tetragonal Pb4ZrBi9O18 [I4/mmm]; ML-r²SCAN; shear elastic modulus: 21.7 GPa